# Values estimated by a neural network (not first-principles results)

Formula	Space group	Theory	Result
orthorhombic CuAu8Sn2 intermetallic	Immm	ML-r2SCAN	universal anisotropy index 1.75
tetragonal SrMgBi2 intermetallic	I4/mmm	ML-r²SCAN+rVV10	wavelength (dip in reflectance) 692 nm